At the ML-r²SCAN+SOC level, rhombohedral SrSiF [No. 166] shows a valence spin splitting coefficient α of 0.0000 eV Å.
According to ML-r²SCAN+SOC, triclinic Cu2P4Fe2H4SI2 [No. 2] has a valence spin splitting coefficient α of 0.0000 eV Å.
At the ML-r²SCAN+SOC level, CdZnSe2 [Cm] shows a valence spin splitting coefficient α of 0.0957 eV Å.
According to ML-r²SCAN+SOC, orthorhombic K6H19C14IBr2 [No. 35] has a valence spin splitting coefficient α of 0.0838 eV Å.
According to ML-r²SCAN+SOC, orthorhombic NaScSiO4 [No. 62] has a valence spin splitting coefficient α of 0.0000 eV Å.
According to ML-r²SCAN+SOC, triclinic C5H6N6S4 [No. 2] has a valence spin splitting coefficient α of 0.0000 eV Å.
At the ML-r²SCAN+SOC level, monoclinic BaLaMnN4 [No. 11] shows a valence spin splitting coefficient α of 0.0000 eV Å.
At the ML-r²SCAN+SOC level, Ca11InSb9 [Pmna] shows a valence spin splitting coefficient α of 0.0000 eV Å.
According to ML-r²SCAN+SOC, monoclinic (CPS3Cl)(AsF6) [No. 4] has a valence spin splitting coefficient α of 0.0780 eV Å.
According to ML-r²SCAN+SOC, monoclinic CsSc(CO3)2 [No. 15] has a valence spin splitting coefficient α of 0.0000 eV Å.
At the ML-r²SCAN+SOC level, monoclinic Ba2MgCl6 [No. 14] shows a valence spin splitting coefficient α of 0.0000 eV Å.
According to ML-r²SCAN+SOC, orthorhombic RaSr2H6 [No. 71] has a valence spin splitting coefficient α of 0.0000 eV Å.
At the ML-r²SCAN+SOC level, monoclinic Ca6VS5 [No. 12] shows a valence spin splitting coefficient α of 0.0000 eV Å.
According to ML-r²SCAN+SOC, tetragonal RbSrBrCl2 [No. 123] has a valence spin splitting coefficient α of 0.0000 eV Å.
At the ML-r²SCAN+SOC level, monoclinic C2Ag10PbCl4N2 [No. 14] shows a valence spin splitting coefficient α of 0.0000 eV Å.
At the ML-r²SCAN+SOC level, monoclinic Zn4MnIn2Te8 [No. 14] shows a valence spin splitting coefficient α of 0.0018 eV Å.
According to ML-r²SCAN+SOC, triclinic C8H11Br2N3O4 [No. 2] has a valence spin splitting coefficient α of 0.0000 eV Å.
At the ML-r²SCAN+SOC level, monoclinic Cs2MgGa2Si2Te8 [No. 12] shows a valence spin splitting coefficient α of 0.0000 eV Å.
At the ML-r²SCAN+SOC level, orthorhombic Tl2YNpO8 [No. 65] shows a valence spin splitting coefficient α of 0.0000 eV Å.
At the ML-r²SCAN+SOC level, hexagonal TlZn2Ga3Cu4As2S12 [No. 176] shows a valence spin splitting coefficient α of 0.0000 eV Å.
According to ML-r²SCAN+SOC, orthorhombic PaO2Br [No. 63] has a valence spin splitting coefficient α of 0.0000 eV Å.
At the ML-r²SCAN+SOC level, monoclinic Na6PbSe5 [No. 12] shows a valence spin splitting coefficient α of 0.0000 eV Å.
At the ML-r²SCAN+SOC level, K3SrPb2F9 [P-3m1] shows a valence spin splitting coefficient α of 0.0000 eV Å.
At the ML-r²SCAN+SOC level, NiHPS3 [P21/c] shows a valence spin splitting coefficient α of 0.0000 eV Å.
At the ML-r²SCAN+SOC level, CsLiBrCl [Cmcm] shows a valence spin splitting coefficient α of 0.0000 eV Å.
At the ML-r²SCAN+SOC level, orthorhombic KLi3Y2S5 [No. 63] shows a valence spin splitting coefficient α of 0.0000 eV Å.
According to ML-r²SCAN+SOC, triclinic K4HfTe4 [No. 2] has a valence spin splitting coefficient α of 0.0000 eV Å.
According to ML-r²SCAN+SOC, monoclinic NaInO(SO4) [No. 15] has a valence spin splitting coefficient α of 0.0000 eV Å.
At the ML-r²SCAN+SOC level, orthorhombic Ca2Po3GeBi6Se9 [No. 29] shows a valence spin splitting coefficient α of 0.7062 eV Å.
At the ML-r²SCAN+SOC level, orthorhombic Zn2SiS2 [No. 44] shows a valence spin splitting coefficient α of 0.0897 eV Å.
At the ML-r²SCAN+SOC level, monoclinic C4H5N9Cd [No. 14] shows a valence spin splitting coefficient α of 0.0000 eV Å.
At the ML-r²SCAN+SOC level, triclinic Ce2Mn2Pb4Se9S [No. 2] shows a valence spin splitting coefficient α of 0.0000 eV Å.